Machine-learning estimates, not calculations

## CsAu(110) (Pm-3m)/CuAlO2(01-12) (R-3m) junction
ML-r2SCAN+rVV10 results
ideal work of separation (W_sep): 0.7 J m⁻²

## Mg2Si(110) (Fm-3m)/BaPdS2(110) (Cmcm) junction
ML-r2SCAN+rVV10 results
ideal work of separation (W_sep): 0.9 J m⁻²